Surrogate-model predictions

[ML-predicted r²SCAN+rVV10] cubic LaZn (110) grown on cubic yttrium dititanate (110) (remark: this method failed a lab check: work of separation): work per unit area to separate the interface into two free surfaces = 1.67 J/m^2
[ML-predicted r²SCAN+rVV10] cubic strontium chloride (110) grown on cubic barium zirconate (110): work per unit area to separate the interface into two free surfaces = 0.82 J/m^2
[ML-predicted r²SCAN+rVV10] Pnma NdScO3(100) on Fm-3m Na2Se(110): work per unit area to separate the interface into two free surfaces = 0.84 J/m^2
[ML-predicted r²SCAN+rVV10] cubic iron (110) grown on monoclinic lutetium tantalate (010) (remark: this method failed a lab check: work of separation): work per unit area to separate the interface into two free surfaces = 1.07 J/m^2
[ML-predicted r²SCAN+rVV10] orthorhombic YGe3 (001) grown on hexagonal LaGa2 (10-11): work per unit area to separate the interface into two free surfaces = 1.7 J/m^2
[ML-predicted r²SCAN+rVV10] L10 NbIr (101) grown on titanium dioxide (110) [P42/mnm] (remark: this method failed a lab check: work of separation): work per unit area to separate the interface into two free surfaces = 2.27 J/m^2
[ML-predicted r²SCAN+rVV10] cubic Laves phase PrPt2 (110) grown on orthorhombic Ca3AsN (100) (remark: this method failed a lab check: work of separation): work per unit area to separate the interface into two free surfaces = 1.92 J/m^2
[ML-predicted r²SCAN+rVV10] Fm-3m TaN(100) on I4/mmm WSi2(001): work per unit area to separate the interface into two free surfaces = 3.43 J/m^2
[ML-predicted r²SCAN+rVV10] bcc potassium (111) grown on tetragonal molybdenum dioxide (100): work per unit area to separate the interface into two free surfaces = 1.56 J/m^2
[ML-predicted r²SCAN+rVV10] I4/m Nb5Te4(110) on Fm-3m Pb(110): work per unit area to separate the interface into two free surfaces = 0.61 J/m^2
[ML-predicted r²SCAN+rVV10] orthorhombic potassium triselenide (100) grown on pyrochlore lanthanum zirconate (110): work per unit area to separate the interface into two free surfaces = 0.46 J/m^2
[ML-predicted r²SCAN+rVV10] Im-3m Na(110) on R-3c Ga2O3(10-11) (remark: this method failed a lab check: work of separation): work per unit area to separate the interface into two free surfaces = 1.48 J/m^2
[ML-predicted r²SCAN+rVV10] monoclinic Pt6Si5 (001) grown on pyrochlore bismuth iridate (111): work per unit area to separate the interface into two free surfaces = 2.82 J/m^2
[ML-predicted r²SCAN+rVV10] tetragonal Mo3B2 (100) grown on tetragonal hafnium dihydride (101): work per unit area to separate the interface into two free surfaces = 3.48 J/m^2
[ML-predicted r²SCAN+rVV10] hexagonal magnesium diboride (0001) grown on scheelite calcium tungstate (001) (remark: this method failed a lab check: work of separation): work per unit area to separate the interface into two free surfaces = 0.69 J/m^2
[ML-predicted r²SCAN+rVV10] rutile-type germanium dioxide (101) with an indium (101) overlayer (remark: this method failed a lab check: a work of adhesion's change between two substrates): reversible work per unit area to separate the interface into two free surfaces = 1.26 J/m^2
[ML-predicted r²SCAN+rVV10] bcc chromium (110) grown on orthorhombic yttrium orthoaluminate (100) (remark: this method failed a lab check: work of separation): work per unit area to separate the interface into two free surfaces = 2.06 J/m^2
[ML-predicted r²SCAN+rVV10] tetragonal tellurium dioxide (101) grown on rhombohedral zinc metagermanate (0001): work per unit area to separate the interface into two free surfaces = 0.93 J/m^2
[ML-predicted r²SCAN+rVV10] quartz-type germanium dioxide (0001) with a Pt3Sn (111) overlayer (remark: this method failed a lab check: a work of adhesion's change between two substrates): reversible work per unit area to separate the interface into two free surfaces = 0.5 J/m^2
[ML-predicted r²SCAN+rVV10] tetragonal Nb4O5 (101) grown on hexagonal zirconium (0001): work per unit area to separate the interface into two free surfaces = 3.48 J/m^2
[ML-predicted r²SCAN+rVV10] trigonal Ti3O (10-10) grown on rhombohedral Sr3P2O8 (0001) (remark: this method failed a lab check: work of separation): work per unit area to separate the interface into two free surfaces = 1.07 J/m^2
[ML-predicted r²SCAN+rVV10] rhombohedral trinickel diselenide (01-12) grown on tetragonal hafnium oxide (100) (remark: this method failed a lab check: work of separation): work per unit area to separate the interface into two free surfaces = 0.39 J/m^2
[ML-predicted r²SCAN+rVV10] orthorhombic ditungsten carbide (010) grown on tetragonal copper indium diselenide (101) (remark: this method failed a lab check: work of separation): work per unit area to separate the interface into two free surfaces = 2.45 J/m^2
[ML-predicted r²SCAN+rVV10] Pm-3m TiRu(100) on Pnma LaAsTe(100) (remark: this method failed a lab check: work of separation): work per unit area to separate the interface into two free surfaces = 2.72 J/m^2
[ML-predicted r²SCAN+rVV10] C15 ZrW2 (110) grown on hexagonal zirconium diboride (0001): work per unit area to separate the interface into two free surfaces = 6.25 J/m^2
[ML-predicted r²SCAN+rVV10] orthorhombic YGe (010) grown on cubic ZrIr3 (110): work per unit area to separate the interface into two free surfaces = 4.46 J/m^2
[ML-predicted r²SCAN+rVV10] Pnma SnS(100) on Cmc21 Si2N2O(110): work per unit area to separate the interface into two free surfaces = 0.8 J/m^2
[ML-predicted r²SCAN+rVV10] tetragonal VNi3 (112) grown on MAX-phase Zr2InN (0001): work per unit area to separate the interface into two free surfaces = 4.84 J/m^2
[ML-predicted r²SCAN+rVV10] MAX-phase Ti2AlN (0001) grown on rhombohedral Ba3Nb2O8 (01-12) (remark: this method failed a lab check: work of separation): work per unit area to separate the interface into two free surfaces = 1.26 J/m^2
[ML-predicted r²SCAN+rVV10] C15 PrMg2 (111) grown on monoclinic Ir4Si5 (100): work per unit area to separate the interface into two free surfaces = 3.02 J/m^2
[ML-predicted r²SCAN+rVV10] L12 NbRh3 (100) grown on cubic copper niobium selenide (110) (remark: this method failed a lab check: work of separation): work per unit area to separate the interface into two free surfaces = 2.26 J/m^2
[ML-predicted r²SCAN+rVV10] cubic FeCo (110) grown on tetragonal tin dioxide (100) (remark: this method failed a lab check: work of separation): work per unit area to separate the interface into two free surfaces = 2.73 J/m^2